Surrogate-model predictions

1. zinc-blende AlAs, extra, interstitial Li atom beside Cl at an As site: surrogate HSE06 (remark: shallow levels aren't counted) ε(+1/-1) − E_V 2.01 eV
2. wurtzite GaN (P63mc), V_Ga-N_i complex: ML-estimated HSE06 (remark: shallow levels aren't counted) position of the +1/0 level above the VBM 1.08 eV
3. anatase TiO2, Cl_i-Cr_i complex: ML-HSE06 (remark: shallow levels aren't counted) (+1/0) level measured from the valence band maximum 3.2 eV
4. zinc-blende GaSb (F-43m), Fe substituting for Ga beside F at a Sb site: estimated HSE06 (remark: shallow levels aren't counted) thermodynamic charge transition level (+1/-1) from the valence band 0.49 eV
5. β-Ga2O3, phosphorus on the oxygen site beside barium at a gallium site: ML-estimated HSE06 (remark: shallow levels aren't counted) transition level above valence band (-1/-2) 3.32 eV
6. wurtzite ZnO (P63mc), Ca on Zn's site next to Se on O's site: ML-estimated HSE06 (remark: shallow levels aren't counted) position of the +3/+2 level above the VBM 0.04 eV
7. rhombohedral LaAlO3, first-neighbour pair formed by Mg substituting for Al and substitutional In on the La site: estimated HSE06 (remark: shallow levels aren't counted) transition level above valence band (+1/0) 0.36 eV
8. rutile SnO2, S on O's site next to Zr on Sn's site: estimated HSE06 (remark: shallow levels aren't counted) +2/0 thermodynamic level (from VBM) 1.45 eV